An indium-on-cadmium substitution in copper cadmium tin telluride (Cu₂CdSnTe₄) [I-42m, no. 121] was studied in ML-HSE (remark: further charges may be stable), where its donor ionization energy (+/0) equals 0.01 eV. A missing hydrogen atom in Si₆H₄CsNO₃ [P2₁/c, no. 14] was studied in ML-r2SCAN+rVV10 with HSE06 band edges (remark: further charges may be stable), where its donor ionization energy (+/0) equals 2.10 eV. A vanadium-on-zirconium substitution in zirconium nitride (Zr₃N₄) [I-43d, no. 220] was studied in ML-r2SCAN with HSE06 band edges (remark: further charges may be stable), where its donor ionization energy (+/0) equals 0.98 eV. A chlorine-on-oxygen substitution in molybdenum oxide (MoO₃) [P-1, no. 2] was studied in ML-HSE (remark: further charges may be stable), where its donor ionization energy (+/0) equals 0.55 eV. A nickel-on-silver substitution in HgAg₂SiTe₄ [I-42m, no. 121] was studied in ML-HSE (remark: further charges may be stable), where its donor ionization energy (+/0) equals 0.33 eV. Within ML-r2SCAN with HSE06 band edges, Nb on Ti's site in Ca2ZrTiSi2O10 [P-1] (remark: further charges may be stable) is found to have a donor ionization energy (+/0) of 1.17 eV. Within ML-HSE, a bismuth-on-tin substitution in SnB₄O₇ [Pmn2₁, no. 31] (remark: further charges may be stable) is found to have a donor ionization energy (+/0) of 1.46 eV. Within ML-r2SCAN+rVV10 with HSE06 band edges, a fluorine-on-selenium substitution in CsAs₂Se₃ [Pnma, no. 62] (remark: further charges may be stable) is found to have a donor ionization energy (+/0) of 0.75 eV. A lithium-on-silicon substitution in strontium silicide (Sr₂Si) [Pnma, no. 62] was studied in ML-DD-RSH-CAM (remark: further charges may be stable), where its donor ionization energy (+/0) equals 0.43 eV. A carbon-on-nitrogen substitution in anti-bixbyite Mg₃N₂ was studied in ML-HSE (remark: further charges may be stable), where its donor ionization energy (+/0) equals 1.89 eV. A missing phosphorus atom in MgGeP₂ [I-42d, no. 122] was studied in ML-r2SCAN with HSE06 band edges (remark: further charges may be stable), where its donor ionization energy (+/0) equals 1.42 eV. Within ML-HSE, an aluminum-on-magnesium substitution in Mg₂Si₂As₃P [C2, no. 5] (remark: further charges may be stable) is found to have a donor ionization energy (+/0) of 0.03 eV.